Estimated by a model fitted to DFT

Crystal, Method, Remark, W_sep [J m-2]
orthorhombic CaAg(111)/hexagonal LiPd(10-10), ML-r²SCAN+rVV10, -, 2.42
P2/c Lu2WO6(001) on Ama2 Sr2GeSe4(100), ML-r²SCAN+rVV10, -, 0.95
Pnma NiGe(011) on P-62m Pd2Si(10-10), ML-r²SCAN+rVV10, -, 2.65
hexagonal MoP(10-10)/orthorhombic GdScO3(001), ML-r²SCAN+rVV10, this method failed a lab check: work of separation, 1.39
I4/mcm CuAl2(110) on Fm-3m DyH2(111), ML-r²SCAN+rVV10, -, 1.81
tetragonal InGaSb2(001) [zincblende (100)]/cubic SnF3(100), ML-r²SCAN+rVV10, -, 0.55
trigonal Nd2O2Se(0001)/hexagonal InN(10-10), ML-r²SCAN+rVV10, -, 1.19
P21/c Ca3WO6(001) on I4/mmm K2MgH4(001), ML-r²SCAN+rVV10, -, 1.03